Properties predicted by machine learning for possibly hypothetical materials (not first-principles results).

triclinic Cu2ZnSnSeS3 (P1), point defect Sb_Sn, at the allowed chemical potentials that minimize its formation energy
functional: ML-r2SCAN with HSE06 band edges
remark: further charges may be stable
E_f(q = 0, EF = E_VBM): 0.98 eV

hexagonal barium aluminum oxide (P63), point defect H_i, at the allowed chemical potentials that minimize its formation energy
functional: ML-r2SCAN with HSE06 band edges
remark: further charges may be stable
E_f(q = 0, EF = E_VBM): 2.84 eV

MgCdO2 (Cm), Pr on Cd's site, in the growth that favours it most
functional: ML-r2SCAN with HSE06 band edges
remark: further charges may be stable
E_f(q = 0, EF = E_VBM): 0.63 eV

Ru2Si3 (Pbcn), Ga on Si's site, in the growth that favours it most
functional: ML-r2SCAN with HSE06 band edges
remark: further charges may be stable
E_f(q = 0, EF = E_VBM): 0.68 eV

CsSmSiTe4 (P212121), N on Te's site, in the growth that favours it most
functional: ML-r2SCAN+rVV10 with HSE06 band edges
remark: further charges may be stable
E_f(q = 0, EF = E_VBM): 2.79 eV

hexagonal DyBi2Se3SI (P63mc), point defect I_S, at the allowed chemical potentials that minimize its formation energy
functional: ML-r2SCAN with HSE06 band edges
remark: further charges may be stable
E_f(q = 0, EF = E_VBM): 1.26 eV

monoclinic Sr3Al2P4 (C2/c), point defect N_P, at the allowed chemical potentials that minimize its formation energy
functional: ML-r2SCAN with HSE06 band edges
remark: further charges may be stable
E_f(q = 0, EF = E_VBM): 1.19 eV

tetragonal Cd4BeS5 (I-4), point defect Cd_S, at the allowed chemical potentials that minimize its formation energy
functional: ML-r2SCAN+rVV10 with HSE06 band edges
remark: further charges may be stable
E_f(q = 0, EF = E_VBM): 2.57 eV

orthorhombic CuPdRhS4 (Imma), point defect Rh_Cu, at the allowed chemical potentials that minimize its formation energy
functional: ML-r2SCAN+rVV10 with HSE06 band edges
remark: further charges may be stable
E_f(q = 0, EF = E_VBM): 1.02 eV

tetragonal MgSnAs2 (I-42d), point defect N_Sn, at the allowed chemical potentials that minimize its formation energy
functional: ML-r2SCAN+rVV10 with HSE06 band edges
remark: further charges may be stable
E_f(q = 0, EF = E_VBM): 3.35 eV

monoclinic RuPSe (P21/c), point defect S_Se, at the allowed chemical potentials that minimize its formation energy
functional: ML-r2SCAN with HSE06 band edges
remark: further charges may be stable
E_f(q = 0, EF = E_VBM): 0.21 eV

tetragonal BaPdTe (I41md), point defect N_Te, at the allowed chemical potentials that minimize its formation energy
functional: ML-r2SCAN+rVV10 with HSE06 band edges
remark: further charges may be stable
E_f(q = 0, EF = E_VBM): 3.02 eV